Surrogate-model predictions

Compound, Method, Remark, Work of separation [J/m²]
orthorhombic V₃B₄(001)/orthorhombic Cs₂S₃(110), ML-estimated r2SCAN+rVV10, this method failed a lab check: work of separation, 1.24
rock-salt NdSb(100)/fcc Al(111), ML-estimated r2SCAN+rVV10, -, 1.14
SiC(110) [F4̄3m]/monoclinic YTaO₄(010), ML-estimated r2SCAN+rVV10, -, 1.61
R-3m LiPb(10-11) on Fm-3m RbBr(100), ML-estimated r2SCAN+rVV10, this method failed a lab check: work of separation, 0.3
rhombohedral PdCoO₂(011̄2)/cubic BaSe(100), ML-estimated r2SCAN+rVV10, this method failed a lab check: work of separation, 0.77
P-6m2 NbN(10-10) on Cmmm Nb5B6(010), ML-estimated r2SCAN+rVV10, -, 3.93
tetragonal TaP(001)/rhombohedral AlF₃(101̄4), ML-estimated r2SCAN+rVV10, this method failed a lab check: work of separation, 1.39
tetragonal Zr₉S₂(001)/cubic NaBr(100), ML-estimated r2SCAN+rVV10, this method failed a lab check: work of separation, 0.61
tetragonal CuAl₂(101)/tetragonal MoO₂(100), ML-estimated r2SCAN+rVV10, -, 1.85
fcc Al(100)/orthorhombic IrGe(011), ML-estimated r2SCAN+rVV10, -, 2.5
Im-3m W(110) on Fm-3m BaF2(110), ML-estimated r2SCAN+rVV10, this method failed a lab check: work of separation, 0.6
rhombohedral LiPb(011̄2)/PbFCl-type BaHCl(001), ML-estimated r2SCAN+rVV10, this method failed a lab check: work of separation, 0.3
P4/mmm CuAu(110) on Cmcm CrB(010), ML-estimated r2SCAN+rVV10, -, 3.2
TaN(112̄0) [P6̄m2]/orthorhombic Si₂N₂O(010), ML-estimated r2SCAN+rVV10, this method failed a lab check: work of separation, 4.06
P-3m1 Mg3Sb2(01-11) on P63/mmc InSe(0001), ML-estimated r2SCAN+rVV10, -, 0.1
Ag(111) on a ZnGa₂O₄(001) (spinel structure) substrate, ML-estimated r2SCAN+rVV10, this method failed a lab check: a work of adhesion's change between two substrates, 1.07
cubic TiIr₃(110)/orthorhombic ZnGeN₂(010), ML-estimated r2SCAN+rVV10, this method failed a lab check: work of separation, 2.88
hexagonal Be(0001)/monoclinic NbTe₂(201̄), ML-estimated r2SCAN+rVV10, -, 0.47
R-3c Ni3C(01-12) on Pm-3m NiAl(110), ML-estimated r2SCAN+rVV10, -, 3.97
hexagonal NbN(101̄2)/zircon-type CaCrO₄(101), ML-estimated r2SCAN+rVV10, this method failed a lab check: work of separation, 3.46
I41/a CaMoO4(112) on P41212 SiO2(001), ML-estimated r2SCAN+rVV10, -, 1.85
Pm-3m HoMg(110) on I4/mmm WSi2(001), ML-estimated r2SCAN+rVV10, -, 3.4
cubic HfC(100)/bcc Ta(110), ML-estimated r2SCAN+rVV10, -, 3.65
cubic VN(100)/trigonal MgAl₂C₂(0001), ML-estimated r2SCAN+rVV10, this method failed a lab check: work of separation, 1.54
hexagonal Hf₅Ge₃(101̄0)/cubic YSe(100), ML-estimated r2SCAN+rVV10, -, 1.99
C15 ScNi₂(110)/orthorhombic KNbO₃(010), ML-estimated r2SCAN+rVV10, this method failed a lab check: work of separation, 1.69
body-centered tetragonal In(101)/rhombohedral InSe(0001), ML-estimated r2SCAN+rVV10, this method failed a lab check: work of separation, 0.31
A15 Nb₃Te(100)/tetragonal TiAl₃(001), ML-estimated r2SCAN+rVV10, -, 3.38
antifluorite Be₂C(111)/enargite-type Cu₃PSe₄(110), ML-estimated r2SCAN+rVV10, -, 0.55
fcc Ni(111)/orthorhombic ZrPtGe(100), ML-estimated r2SCAN+rVV10, -, 4.06
cubic LaH₂(111)/tetragonal PrSF(001), ML-estimated r2SCAN+rVV10, this method failed a lab check: work of separation, 1.07
Cu(001) on a Ti-terminated Ti₃AlC₂(0001) (312 MAX structure) substrate, ML-estimated r2SCAN+rVV10, "this method has passed no lab check, and failed one on pairs that react", 4.26